Surrogate-model predictions for materials that may not exist (not simulated directly)

We ran ML-r²SCAN+rVV10 on 40.8B$_2$O$_3$-59.2CaO glass (mol%) (remark: a learned potential made the glass) and found that its energy of formation from the elements is -2.9 eV atom⁻¹.
When TmIrC(110) surface (space group P4$_2$/mmc) is calculated with ML-r²SCAN, the work function Φ is 3.7 eV.
We ran ML-r²SCAN on ScGe$_2$P (space group R3m) and found that its B$_0$ is 79 GPa.
We ran an ML model of a dielectric-dependent hybrid with spin–orbit coupling on KTa0.5Sb0.5O3/PbHfO3 on SrTiO3(001) (remark: this method failed a lab check) and found that its valence-band offset (KTa$_{0.5}$Sb$_{0.5}$O$_3$ minus PbHfO$_3$) is -1.5 eV.
When GaAs$_{1-x}$P$_x$ (x = 0.75)/In$_x$Ga$_{1-x}$P (x = 0.375) grown on AlP(001) is calculated with ML-HSE06 with spin–orbit coupling (remark: this method failed a lab check), the valence-band offset (GaAs$_{0.25}$P$_{0.75}$ minus In$_{0.375}$Ga$_{0.625}$P) is 0.0 eV.
We ran ML-r²SCAN on SnWO4 (space group C2/m) and found that its B$_0$ is 74 GPa.
We ran ML-r²SCAN+rVV10 with HSE06 band edges on a hexagonal WS$_2$(0001)/tetragonal MgF$_2$(110) junction and found that its valence-band offset (WS$_2$ minus MgF$_2$) is 6.0 eV.
When Sr$_8$Ti$_6$VCrO$_{24}$ (space group I4/mmm) is calculated with ML-HSE, the estimated E$_{gap}$ is 2.2 eV.